Formula	Theory	Remark	Electron injection barrier [eV]
In (101)–ML PtTe2 interface	ML-r2SCAN+rVV10 with HSE06 band edges	this method failed a lab check	0.60
monolayer PbI2 on ZrSiSe	ML-r2SCAN+rVV10 with HSE06 band edges	this method failed a lab check	0.70
HfN (100)–ML BiOI interface	ML-r2SCAN+rVV10 with HSE06 band edges	this method failed a lab check	-0.86
NbN (100)–ML WSSe (S side down) interface	ML-r2SCAN+rVV10 with HSE06 band edges	this method failed a lab check	0.31
monolayer InSe on Ni(100)	ML-r2SCAN+rVV10 with HSE06 band edges	this method failed a lab check	0.58
ZrN (100)–ML GeS interface	ML-r2SCAN+rVV10 with HSE06 band edges	this method failed a lab check	0.38
monolayer BiOI on TaSe2	ML-r2SCAN+rVV10 with HSE06 band edges	this method failed a lab check	0.76
In (101)–ML MoSSe (S side down) interface	ML-r2SCAN+rVV10 with HSE06 band edges	this method failed a lab check	0.18
monolayer MoSSe (S side down) on VN(100)	ML-r2SCAN+rVV10 with HSE06 band edges	this method failed a lab check	0.20
Rh (111)–ML PdSe2 interface	ML-r2SCAN+rVV10 with HSE06 band edges	this method failed a lab check	1.02
Cu3Au (111)–ML ZrSe2 interface	ML-r2SCAN+rVV10 with HSE06 band edges	this method failed a lab check	0.23
TaS2–ML WSe2 interface	ML-r2SCAN+rVV10 with HSE06 band edges	this method failed a lab check	1.94
monolayer GaS on Ti(10-11)	ML-r2SCAN+rVV10 with HSE06 band edges	this method failed a lab check	1.70
1T-TaS2–ML PtS2 interface	ML-r2SCAN+rVV10 with HSE06 band edges	this method failed a lab check	0.96
AuAl2 (111)–ML GaS interface	ML-r2SCAN+rVV10 with HSE06 band edges	this method failed a lab check	0.58